Estimates, from a fitted model

# ML-estimated band gap [eV]; ML-estimated bulk modulus [gigapascals]; ML-estimated volume per atom [Å³ per atom]; ML-estimated melting temperature [kelvin]; ML-estimated shear modulus μ [GPa]
AlP₀.₆Sb₀.₄ 1.8 76 24 1658 40.5
KSmSe2 3.0 37.8 30 1691 23.5
Lu₂O₈TeW₂ 1.8 92 14.7 1637 40.0
Zn₂.₁Cd₀.₉P₂ (zinc cadmium phosphide) 1.1 69 18.9 1182 31.3
Ge₀.₉₄Hg₀.₀₆Br₄ 3.4 8.6 35 337 4.77
CrSiAgS4 1.6 60 19.2 1244 27.6
HfCa₂Se₄ (hafnium calcium selenide) 1.8 50 27 1688 23.4
Ba₀.₉₇Ge₀.₀₃Se 3.3 41.4 36 2001 22.5